Estimated by a model fitted to DFT

{"compound": "beta-SiC", "system": "pair made of Si-site Mo and a Si antisite on the C site (Mo_Si–Si_C)", "method": "estimated HSE06", "remark": "shallow levels aren't counted", "(1+/2+) defect level above the top of the valence band [eV]": 0.91}
{"compound": "theta-Al2O3", "system": "pair made of Al-site B and Al-site Sn (B_Al–Sn_Al)", "method": "ML-predicted HSE06", "association energy for p-type limit, E_F = E_v (positive = bound) [eV]": -0.35}